orthorhombic Cu3Au3Al2 (space group Cmcm, #63); ML-r²SCAN; free-carrier plasma frequency 6.23 eV
triclinic Ga2SiGePd3 (space group P-1, #2); ML-r²SCAN; free-carrier plasma frequency 5.05 eV
rhombohedral Er7Fe14Ge14Mo6C12 (space group R3m, #160); ML-r²SCAN; free-carrier plasma frequency 1.26 eV
hexagonal NiPt3S4 (space group P-62m, #189); ML-r²SCAN; free-carrier plasma frequency 1.63 eV
rhombohedral FeTa3Te8 (space group R-3m, #166); ML-r2SCAN+rVV10; free-carrier plasma frequency 2.30 eV
tetragonal TiPd12Sn3 (space group P4/mmm, #123); ML-r²SCAN; free-carrier plasma frequency 2.26 eV
tetragonal RhAg8 (space group I4/mmm, #139); ML-r²SCAN; free-carrier plasma frequency 5.46 eV
orthorhombic Hf11Al12N17 (space group Immm, #71); ML-r2SCAN, from the Fermi surface; directionally averaged Drude plasma energy 3.12 eV